Estimates, from a fitted model

Columns: ML-estimated refractive index; ML-estimated temperature of fusion [K]; ML-estimated high-frequency dielectric constant
Rb2WH6SO10: 1.59 638 2.53
Si3Fe7O12F2: 1.80 1597 3.19
Be9AgCl2O8F17: 1.42 614 2.04
Rb2BaP2O7: 1.58 1325 2.52
Zn1.002Te0.776Se0.194Sb0.028: 2.74 1497 7.2
CaAsHO4: 1.66 1245 2.85
AgRhS1.7Te0.3: 3.98 1219 13.1
monoclinic K2H8NiMo2O12 (space group P21/c): 1.68 747 2.86
Sb3BrO4: 2.23 899 4.97
Co6HCl3O7: 2.05 1095 4.27
Pr3WO6F3: 1.99 1845 3.87
SrSi3SnO9: 1.63 1849 2.65
LiNiAsO4: 1.80 1519 3.25
Sc2Na6Se3O12: 1.71 1210 2.99
Zn2CCl2O3: 1.62 804 2.65
LiGdSe2: 2.58 1646 6.2